Machine-learning estimates, not calculations

Q: What does ML-estimated r2SCAN+rVV10 give for a Pm-3m NdHg(111)/P-3m1 Cs2PtC2(11-20) junction (remark: this method failed a lab check: work of separation)?
A: The work of separation is 1.06 J/m².

Q: What does ML-estimated r2SCAN+rVV10 give for a Pnma Ru2Si(100)/P-6m2 molybdenum monocarbide (11-20) junction?
A: The work of separation is 4.93 J/m².

Q: What does ML-estimated r2SCAN+rVV10 give for a P63/mmc Zr2InN(10-10)/I4/mmm Ba4As2O(001) junction (remark: this method failed a lab check: work of separation)?
A: The work of separation is 1.15 J/m².

Q: What does ML-estimated r2SCAN+rVV10 give for a P63/mmc zirconium(10-11)/Fm-3m lead sulfide (110) junction (remark: this method failed a lab check: work of separation)?
A: The work of separation is 2.52 J/m².